{"compound": "monoclinic NaAgZnSe2", "space_group": "No. 10", "method": "ML-r²SCAN", "shear modulus [GPa]": 15.8}
{"compound": "monoclinic Ta6Nb3Pt", "space_group": "No. 11", "method": "ML-r²SCAN", "shear modulus [GPa]": 63}
{"compound": "Ni3CdZn2Al12", "space_group": "I41/amd", "method": "ML-r²SCAN", "shear modulus [GPa]": 56}
{"compound": "ZnCa3SiS2", "space_group": "C2", "method": "ML-r2SCAN+rVV10", "shear modulus [GPa]": 32.8}
{"compound": "PuNb4", "space_group": "P4/mbm", "method": "ML-r²SCAN", "shear modulus [GPa]": 35.6}
{"compound": "monoclinic AgV4O10", "space_group": "No. 8", "method": "ML-r²SCAN", "shear modulus [GPa]": 33.9}
{"compound": "orthorhombic Mn3Cd3Ga4Rh8S24", "space_group": "No. 31", "method": "ML-r2SCAN+rVV10", "shear modulus [GPa]": 38.6}
{"compound": "rhombohedral Ba2Cu2Ga", "space_group": "No. 166", "method": "ML-r2SCAN+rVV10", "shear modulus [GPa]": 9.4}
{"compound": "LaCu3Sn12B4Ir4", "space_group": "P42/n", "method": "ML-r²SCAN", "shear modulus [GPa]": 56}
{"compound": "tetragonal Ce2CuIn8", "space_group": "No. 123", "method": "ML-r²SCAN", "shear modulus [GPa]": 32.5}
{"compound": "triclinic NH4ZnBP2O8", "space_group": "No. 2", "method": "ML-r²SCAN", "shear modulus [GPa]": 24.1}
{"compound": "tetragonal Hg8B2SbPb4", "space_group": "No. 123", "method": "ML-r²SCAN", "shear modulus [GPa]": 9.2}